Estimates only: a machine-learned model predicted what each named method would give, and no value below is a calculation or measurement. Some random noise has been added.

[surrogate HSE06 hybrid DFT] The interstitial binding energy (relative to the existing neutral cluster and a distant neutral interstitial, positive if bound) for Si (silicon) containing the Zn_i defect attached to a vacant site bordered by four Sb in substitutional positions is 3.46 eV.
If you need the relaxed work of separation (cost per unit area of detaching the film, with the impurity on the more favourable face) for rutile-type RuO2(101) coated with Pt(001), with 9.6 S atoms per square nanometre at the boundary (remark: this method has passed no lab check, and failed one on pairs that react), surrogate r2SCAN+rVV10 gives 0.55 J/m2.
The surrogate HSE06 hybrid DFT result for the binding energy of the complex (neutral pair from neutral constituents, energy cost of separating the pair) of Nbᵢ-Si_Ge in α-Ge is 0.4 eV.
For the relaxed separation work for NiAl(110)/B-terminated aluminium diboride-type ZrB2(0001) with Al at 0.44 monolayer coverage between film and substrate (remark: not checked against measurements), the surrogate r2SCAN meta-GGA value is 2.3 J/m2.
